Estimates, from a fitted model

# ML-estimated band gap [eV]; ML-estimated static dielectric constant; ML-estimated Young modulus [gigapascals]
Ag3SBr0.64I0.36 1.03, 15, 30.1
RbHo(SeO3)Br2 4.45, 6.9, 27.6
zirconium hafnium fluoride Zr0.1Hf0.9F4 8.61, 9, 124
Pb0.4Ca0.3Sr0.3W0.25Mo0.75O4 3.51, 14, 80
barium magnesium telluride Ba0.78Mg0.22Te 2.65, 12, 45.4
thulium tantalum oxide TmTaO4 5.08, 17, 193
nickel copper aluminum oxide Ni0.62Cu0.38Al2O4 2.80, 9, 241
aluminum gallium nitride Al0.82Ga0.18N 5.37, 9, 304
lutetium telluride Lu2Te3 1.22, 16, 58
Bi1.4SbP0.6O2 1.22, 64, 58
magnesium lithium indium telluride Mg2LiInTe4 2.23, 8, 30.8
ClO3 6.58, 5.2, 16.2
Dy0.05Tb2.95FeGaS7 (P63) 1.42, 15, 83
K3Bi2Br9 2.63, 13, 17.5
RbLi3Tb2Te5 1.54, 13, 41.2
mercury bismuth vanadium selenide Hg2BiVSe6 1.08, 29, 37.6